Sm on 6H-SiC (0001) by ML-r2SCAN with HSE06 band edges (remark: this method failed a lab check; 4f levels left out) → hole injection barrier 1.98 eV